Read every value below as a machine-learned estimate of what the stated method would give, not as a calculation or measurement. Some random noise has been added.

Method: ML-HSE06; property: interstitial detachment energy (cost of moving the added interstitial far from the cluster, all species neutral); structure: the complex formed when a single Al interstitial joins the C3V cluster in diamond cubic elemental silicon (Fd-3m); value: 6.1 eV.
The entry for interstitial Mo next to interstitial Nb in Si2N2O (Cmc21) records the ML-HSE06 binding energy (positive if they attract) (between neutral defects) as about 2.98 eV.
According to ML-HSE06, the complex binding energy (positive if bound) for neutral defects for the (N_i–Cl_O) defect complex in θ-Al2O3 (C2/m) equals about 2.28 eV.
At the ML-r²SCAN+rVV10 level, the relaxed work of adhesion for RuB2(110) covered first with F impurities at 3.4e14 cm⁻² and then with Cu(001) (remark: this method has passed no lab check, and failed one on pairs that react) is about 2.0 J m⁻².
Density functional theory with ML-r2SCAN puts the relaxed work of separation (impurity left on the energetically preferred surface) for In(101) on RuSi(110) with 2.8e14 N atoms per square centimetre trapped beneath the film (remark: not checked against measurements) at 1.22 J m⁻².
The ML-HSE06 functional places the binding energy of the complex (neutral pair from neutral constituents, positive = bound) for the (Crᵢ + Si_O) complex in α-quartz germanium(IV) oxide (P3₁21) at 3.04 eV.
The interface segregation energy (referenced to the dopant inside the semiconductor, negative if the best interface site attracts it) that ML-r2SCAN assigns to Zn at a site normally held by Si at the buried interface of Sc0.8Y0.2O1.5-covered Si(001) (remark: an idealized interface; a learned potential made the glass) is about 0.0 eV.
Question: For the Sb(0001)/W2C(111) boundary decorated with 6.8e14 atoms/cm² of B (remark: this method has passed no lab check, and failed one on pairs that react), what is the work of separation (relaxed separated slabs minus the joined interface, per unit area, with the impurity on its preferred side) in ML-r²SCAN+rVV10? Answer: 0.8 J m⁻².
With ML-HSE06, the E_bind for neutral defects (positive = bound) for Ge_Ti-Sb_O in rutile TiO₂ is 0.5 eV.
[ML-HSE06] The binding energy (positive if they attract) (between neutral defects) for the F_Te-Ca_Cd associate in CdTe is about 0.98 eV.
